These calculated values have been blurred a little, so none is exact

## HfZrO4 (space group Pc), vacancy of Zr next to interstitial H, an ordered alloy
approximate HSE06 results
remark: v_Zr–H_i(-5) may not be converged; v_Zr can rearrange into a lower defect
binding energy (positive if they attract) (v_Zr(-4) + H_i(-1) → v_Zr–H_i(-5)): 0.62 eV

## AlN (aluminum nitride), interstitial vanadium diffusion, charge state +2, unpaired electrons: 3
approximate r2SCAN results
remark: r2SCAN's barrier changed by +0.47 eV from the smaller supercell to the larger, so it may not be converged in the cell's size
migration barrier (within the (0 0 1) plane): 2.82 eV

## monoclinic hafnium oxide (space group P21/c, monoclinic), Si incorporated on the Hf sublattice next to In incorporated on the Hf sublattice
approximate HSE06 results
remark: the host may rearrange around In_Hf–Si_Hf(+1); the host may rearrange around In_Hf–Si_Hf(+2)
transition level above valence band (+2/+1): 0.49 eV

## diamond-cubic Ge (space group Fd-3m), As on Ge's site next to Sn on Ge's site
approximate HSE06 results
binding energy (positive if they attract) (between neutral defects): 0.16 eV

## sinoite (disilicon dinitride oxide), P incorporated on the Si sublattice next to P incorporated on the Si sublattice
approximate HSE06 results
remark: some electrons of P_Si–P_Si(-4) may be the host's own; P_Si–P_Si(-4) may not be converged
transition level above valence band (-2/-4): 6.44 eV

## diamond cubic Si (space group Fd-3m), Ge on Si's site next to Pt on Si's site
approximate HSE06 results
transition level above valence band (0/-1): 1.54 eV

## BN (boron nitride) (space group F-43m, cubic), C incorporated on the N sublattice next to C incorporated on the N sublattice
approximate HSE06 results
binding energy (positive if they attract) (between neutral defects): 1.4 eV

## m-zirconia, Sc incorporated on the Zr sublattice next to La incorporated on the Zr sublattice
approximate HSE06 results
binding energy (positive if they attract) (Fermi level at mid-gap): -0.16 eV

## 4H-silicon carbide, Mg incorporated on the Si sublattice next to Be incorporated on the Si sublattice
approximate HSE06 results
transition level above valence band (0/-1): 0.63 eV

## Ga2O3 (gallium oxide) (space group C2/m, monoclinic), vacancy-mediated Al diffusion on the Ga sublattice, β-phase, charge state -3
approximate HSE06 results
remark: r2SCAN's barrier changed by -0.31 eV from the smaller supercell to the larger, so it may not be converged in the cell's size
migration barrier (along [0 1 0]): 2.36 eV

## rutile titanium dioxide, Nb incorporated on the Ti sublattice next to Ga incorporated on the Ti sublattice
approximate HSE06 results
remark: sensitive to the host's soft mode
binding energy (positive if they attract) (Ga_Ti(-1) + Nb_Ti(0) → Ga_Ti–Nb_Ti(-1)): 0.16 eV

## HfSiO4 (space group I41/amd), B on Si's site next to Ti on Hf's site
approximate HSE06 results
transition level above valence band (-2/-3): 6.81 eV